Estimates, from a fitted model

For each compound: ML-estimated direct band gap [eV]; ML-estimated bulk modulus [GPa]; ML-estimated total thermal conductivity [W/(m K)]; ML-estimated static dielectric constant; ML-estimated highest phonon frequency [cm-1]
Tb1.94La0.06O3 = 5.50, 145, 4.7, 14, 592
Cd2Si = 1.10, 63, 7.4, 23, 208
BaBr1.9Cl0.1 = 6.36, 27.3, 0.9, 9, 136
CsSrAsS4 = 3.06, 20.5, 0.9, 9, 452
Sr2GdInSe5 = 2.49, 45.5, 0.8, 15, 239
Cu4PSe4 = 1.43, 54, 0.78, 13, 382
N4Ti3 = 0.96, 252, 7.1, 69, 735
LuGa3C3 = 2.18, 150, 9, 29, 751
GaP0.92Bi0.08 = 1.87, 84, 14, 12, 377
cesium tantalate (CsTaO3) [Pm-3m] = 3.85, 153, 6.6, 575, 443
ErSiTe3 = 1.47, 28.2, 1.3, 12, 469
CaO15V2 = 3.12, 21.3, 1.5, 6.1, 1225
Al1.02In1.96Ga0.816Sn0.204P4 = 2.19, 75, 7.0, 12, 421
V2H3I = 1.75, 38.6, 4.0, 8, 1362
In2HgO4 = 2.16, 155, 6.7, 12, 618
Sr4Ti5Ge4O22 = 4.38, 110, 2.3, 58, 895